Within ML-r2SCAN with HSE06 band edges, a Si atom occupying an Al lattice site in sodalite-type tetracalcium trialuminate (remark: further charges may be stable) is found to have a (+1/0) thermodynamic transition level above the valence band edge of 5.50 eV.
Within ML-DFT-HSE06, NaLi<sub>2</sub>Te<sub>3</sub>I<sub>12</sub> [I-4m2] is found to have a predicted E<sub>gap</sub> of 0.00 eV.
BaNaSeF [Imm2] was studied in ML-DFT-r2SCAN, where its static dielectric constant κ equals 9.7.
Mg hopping between interstitial positions in magnesium oxide [P6<sub>3</sub>mc] (ion charge: 2, path: the easiest) was studied in ML-r2SCAN on a learned potential's paths, where its migration energy ΔE<sub>m</sub> equals 0.96 eV.
Within ML-DFT-HSE06, Si<sub>18</sub>H<sub>30</sub>O<sub>24</sub>Zn<sub>3</sub> [C2] is found to have a predicted E<sub>gap</sub> of 6.61 eV.
Mn<sub>3</sub>Sr/a-HfO<sub>2</sub>, with 4.5 O/nm² at the interface was studied in ML-DFT-r2SCAN (remark: a learned potential made the glass; this method failed a lab check), where its effective gate work function φ<sub>m</sub>,eff equals 3.42 eV.
Within ML-DFT-r2SCAN, a dilute Rh solute in niobium is found to have an impurity solution energy relative to its pure element of -1.41 eV.
Within ML-r2SCAN+rVV10, InAs (110) grown on YAg (110) (remark: this method failed a lab check) is found to have a work of separation (WoS) of 1.93 J/m^2.